crystal & symmetry & system & theory & remark & result \\
\hline
Ba4ZrTi3O12 & P-1 & - & ML-DFT (r2SCAN) & - & predicted E$_{gap}$ 2.60 eV \\
MgFe2O4 & I41/a & neutral Mg vacancy, Mg-rich & ML-r2SCAN+U & - & defect formation energy 7.93 eV \\
In$_{0.75}$Ga$_{0.25}$As–Zn$_{0.25}$Cd$_{0.125}$Mg$_{0.625}$Se heterointerface, coherently strained to (001)-oriented In$_{0.5}$Al$_{0.5}$As & - & - & ML-HSE06+SOC & this method failed a lab check & conduction band step from In$_{0.75}$Ga$_{0.25}$As to Zn$_{0.25}$Cd$_{0.125}$Mg$_{0.625}$Se 0.89 eV \\
Ga$_4$Zn$_4$Mg & I4/mmm & - & ML-DFT (r2SCAN) & - & plasma frequency 9.43 eV \\
a-HfSiO$_4$ with a crystalline Ti$_3$MoN$_4$ metal gate, interfacial oxygen 7 nm⁻² & - & - & ML-DFT (r2SCAN) & a learned potential made the glass; this method failed a lab check & effective work function of the metal on the dielectric 5.92 eV \\
AlSb–InAs$_{0.8125}$P$_{0.1875}$ heterointerface, coherently strained to (001)-oriented InP & - & - & ML-HSE06+SOC & this method failed a lab check & conduction band step from AlSb to InAs$_{0.8125}$P$_{0.1875}$ -0.95 eV \\
YNaTlF$_5$ & P2$_1$/c & - & ML-hybrid DFT (HSE06) & - & ε$_{inf}$ 2.49 \\
CuZn(110)/TiC(001) (rock salt structure) interface & - & - & ML-r2SCAN+rVV10 & this method failed a lab check & work of separation (WoS) 2.17 J m-2 \\
Ru$_2$AgO$_4$(301) & Pnma & - & ML-DFT (r2SCAN) & - & surface energy per unit area 1.30 J m-2 \\
AlTlO$_2$ & Pna2$_1$ & neutral Al monovacancy ($\mathrm{V_{Al}}$), aluminum chemical potential at its upper limit & ML-DFT (r2SCAN) & - & defect formation energy 11.15 eV \\
a-Te$_{0.31}$Sb$_{0.28}$Zr$_{0.22}$Se$_{0.19}$ & - & - & ML-r2SCAN with HSE06's shift & a learned potential made the glass; this method failed a lab check & predicted Tauc gap 1.02 eV \\
Al(F) alloy at 500 K & - & - & ML-DFT (r2SCAN) & - & grain boundary segregation free energy -0.77 eV \\
amorphous Ge6Se52Te42 & - & - & ML-r2SCAN+rVV10 & a learned potential made the glass & Young's modulus E 16.2 GPa \\
a-B$_{0.69}$Mg$_{0.31}$O$_{1.34}$ & - & - & ML-r2SCAN+rVV10 & a learned potential made the glass & Young's modulus E 65 GPa \\
Ba8RhP3I4 & R-3m & (01-18) surface & ML-r2SCAN+rVV10 & - & surface energy per unit area 0.46 J m-2 \\
Pt$_4$Pd$_3$Ni$_2$Al$_{12}$Sc$_{15}$ & P4/mmm & - & ML-DFT (r2SCAN) & - & plasma frequency 2.71 eV \\
Cs2SeO4 & Pnma & - & ML-r2SCAN+rVV10 & - & rigidity modulus 12.7 GPa \\
CaTi5NbN7 & I-42m & - & ML-DFT (r2SCAN) & - & rigidity modulus 174 GPa \\
MnNi$_2$Y$_2$(001) & Immm & - & an ML model of the study of adsorption in HSE06+D4 (starting from r2SCAN's structures) & - & HSE06+D4 adsorption energy of hydrogen -0.79 eV \\
Y$_8$Ru$_4$Ca & P$\bar{1}$ & - & ML-DFT (r2SCAN) & - & formation energy -0.28 eV/atom \\
Ga$_4$ZnCdSe$_4$S$_4$ & P2$_1$/c & - & ML-DFT (r2SCAN) & - & effective mass of electrons 0.225 m_e \\
amorphous SiO$_2$/HfO$_2$ with a mixed-oxide dipole layer (50% Ga, 50% Y) & - & - & ML-DFT (r2SCAN) & a learned potential made the glass; this method failed a lab check; the HfO2 is largely crystalline & threshold-voltage change (ΔV$_{TH}$) -0.173 V \\
Na$_3$B$_4$H$_{15}$ & Pbcm & - & ML-DFT (r2SCAN) & - & rigidity modulus 9.0 GPa \\
BiLiRbCs & P$\bar{3}$m1 & - & ML-r2SCAN+rVV10 & - & formation energy -0.53 eV/atom \\
RhIn on β-Ga2O3(100) & - & - & ML-r2SCAN with HSE06 band edges & this method failed a lab check & n-type SBH 0.46 eV \\
Nb4C5 & I4/m & (001) surface & ML-DFT-PBEsol & - & work function 4.34 eV \\
PbS$_5$ & P2$_1$/m & - & ML-r2SCAN+rVV10 & - & average lattice thermal conductivity κ$_L$ at 300 K without isotope scattering (Boltzmann transport equation, r2SCAN) 0.75 W/(m K) \\
Pnma TiSi(110) on Fm-3m Na2Se(111) & - & - & ML-r2SCAN+rVV10 with HSE06 band edges & this method failed a lab check & n-type SBH 0.72 eV \\
Y$_2$Au on a 4H-SiC(000$\bar{1}$) substrate & - & - & ML-DFT (r2SCAN) & - & interfacial energy σ 1.27 J m-2 \\
MgSrNa$_2$F$_6$ & P2$_1$/c & - & ML-DFT (r2SCAN) & - & hole eff. mass 17.9 m_e \\
AlN(11$\bar{2}$0) on a Cu$_2$O(111) substrate & - & - & ML-r2SCAN+rVV10 with HSE06 band edges & - & valence band step from Cu$_2$O to AlN -1.30 eV \\
WSi$_2$N$_4$ & P$\bar{6}$m2 & - & ML-DFT (r2SCAN) & - & r2SCAN-calculated ε$_{inf}$ 6.06 \\